CaAgF4 (space group I4/mcm) | ML-DFT-HSE06 | electronic permittivity 2.6
monoclinic CaH<sub>10</sub>N<sub>2</sub>Tl<sub>2</sub> (space group C2) | ML-DFT-HSE06 | electronic permittivity 3.9
monoclinic CoIn<sub>2</sub>O<sub>6</sub>Sc (space group Cm) | ML-DFT-HSE06 | electronic permittivity 4.5
BaGeO2 (space group Pnma) | ML-HSE06, on the structure from r2SCAN+U | electronic permittivity 4.0